Surrogate-model predictions for possibly hypothetical materials (not calculations).

Fe6Mo4Tc3Al [P4/mmm] | ML-GGA-PBEsol | Young's modulus E 293 GPa
non-crystalline (In2O3)0.44(P2O5)0.394(SnO2)0.165 | ML-r²SCAN+rVV10 (remark: a learned potential made the glass) | ⟨CN_cation⟩ 5.0
monoclinic GaMg2Sr8 [C2/m] | ML-r²SCAN | ρ_0λ product 43 ×10⁻¹⁶ Ω m²
tetragonal VTl2CsTe4 [I-42m] | ML-r²SCAN+rVV10 shifted to the HSE06 gap | n(E ⊥ c) at 589 nm 3.8
Sc4AgC3 [P63/mmc] | ML-r²SCAN | interband ε_2 averaged over 800–2500 nm 18
Pm-3m YPt3(110) on P63mc CdS(10-10) | ML-r²SCAN+rVV10 with HSE06 band edges (remark: this method failed a lab check) | Φ_Bp 1.8 eV
Ni2SiO4 [Imma] | ML-r²SCAN+U | largest sphere-integrated spin magnetic moment 1.7 Bohr magnetons
tetragonal V4CuIr3Y2 [P-4m2] | ML-r²SCAN | intensity reflection coefficient at 633 nm 55 %
monoclinic CoAs2O4 [P21/c], V_O, at the defect's most favorable μ limit | ML-r²SCAN+rVV10 with HSE06 band edges (remark: further charges may be stable) | E_f(q = +2, E_F = E_VBM) -1.4 eV
trigonal AgCu7Mn4Se16S4 [P3m1] | ML-r²SCAN+rVV10 | crystal density 5.3 g cm⁻³
ZnAlSbTe [Pca21], at 300 K | ML-r²SCAN+rVV10 | κ_L at 100 nm grain size 5 W/mK
monoclinic PdRh5Zr6 [P2/m] | ML-r²SCAN | density of states at the Fermi level with spin-orbit coupling 0.8 per eV per atom